However they are worded, all statements below give machine-learned estimates of the named method's results, not calculations or measurements. Some random noise has been added.

The ML-estimated DFT (r2SCAN) interface segregation energy (referenced to the dopant inside the semiconductor, negative if the best interface site attracts it) for a single B atom replacing Si at the interface that silicon(001) forms with Hf2Cu (relaxed from COD 1524980) (remark: an idealized interface) is about -1.54 eV.
The ML-estimated DFT (r2SCAN) functional places the segregation energy (dopant energy at the best interface site minus that inside the semiconductor) for Zn at an interstitial site at an interface site in the nickel monophosphide (relaxed from COD 1537574)/silicon(110) stack (remark: an idealized interface) at -2.3 eV.
The table lists the ML-estimated DFT (r2SCAN) interface segregation energy (referenced to the dopant inside the semiconductor, negative if the best interface site attracts it) for the Se_Ge substitutional defect at the junction of scandium monogermanide and germanium(111) (remark: an idealized interface) as -3.1 eV.
In ML-estimated DFT (r2SCAN), the interfacial dopant segregation energy associated with the P-on-Si substitution located at the silicon(001)/ScPd3 (relaxed from COD 1523568) boundary (remark: an idealized interface) is -0.7 eV.
This section concerns the TaNi2 (relaxed from COD 1522278)/silicon(111) interface with a substitutional Zn atom (remark: an idealized interface), whose bulk-to-interface transfer energy (dopant energy at the best interface site minus that in the semiconductor) in ML-estimated DFT (r2SCAN) is -1.98 eV.
